ML-r2SCAN+rVV10 gives the (011) surface of Mg2Sc4Ti3Sn3C3 (Immm) a work function of 3.70 eV.
ML-r2SCAN gives Y2ScAl2Pt8 (P4/nbm) a compression modulus of 169 GPa.
ML-r2SCAN gives Er2O2S (P-3m1) a valence-band hole effective mass of 1.04 m_e.
ML-r2SCAN+rVV10 gives an I4/mcm Mo5Ge3 (101)/P63/mmc Ti (0001) junction, coincidence cell 2 (remark: this method failed a lab check) a work of interfacial separation of 4.57 J/m^2.
ML-r2SCAN predicts that a-SiO2/(Ba,Pb)O_x/a-HfO2 (Ba:Pb = 75:25 in the interlayer) (remark: a learned potential made the glass; this method failed a lab check; the HfO2 is largely crystalline) has a threshold voltage shift of -1.317 V.
ML-r2SCAN gives the (101) surface of Sc3AsTe (P21/m) a γ_surf of 0.86 J/m^2.
ML-r2SCAN+rVV10 gives a-Si29N21H50 (mass density 2.247 g cm⁻³) (remark: a learned potential made the glass) a Young's modulus E of 94 GPa.
ML-r2SCAN predicts that Ir3Cd on amorphous HfO2 with 2 O/nm² between them (remark: a learned potential made the glass; this method failed a lab check) has a Φ_m,eff of 4.83 eV.
ML-r2SCAN gives a film of CaZr on a-SiO2 (remark: a learned potential made the glass; this method failed a lab check) a Φ_m,eff of 3.00 eV.
ML-r2SCAN gives amorphous La45Sb35In20 oxide (remark: a learned potential made the glass) a static relative permittivity of 18.4.
ML-r2SCAN predicts that Ti9V4Cr3C14 (P31m) has an unscreened plasma frequency of 1.95 eV.
ML-r2SCAN+rVV10 with HSE06 band edges gives a Fm-3m Pd (110) contact on P21/c Pb2O3 (100) (remark: this method failed a lab check) an n-type Schottky barrier of 0.45 eV.